Estimates, from a fitted model

Table. ML-estimated bulk modulus [GPa].
InAg(SO4)2 [P-1, #2] 49
Ba0.1Ca0.9MoO4 [I41/a, #88] 74
NF2 6.0
BaYbSi4N7 [P63mc] 180
Fe3Mo3Se 190
Sn2BSb2Br5 16
Na2HoNb2RhO9 130
TlPdF3 57
Er2Ge4CN6 120
InAsO4 90
TiZn2O3F2 120
MnCrGaS4 71
CI5NCl6 9
FePt2 240
TiSeO3 60
ZnRe2O6 210
TiZn 110
Cd2MgH6 33
NiCl 32
La0.9Ce0.1CoO2.992 150
SrMg(SiO3)2 100
OsS4 26
Mg2Ti3B4W3C10 250
Ta5Ge3B 220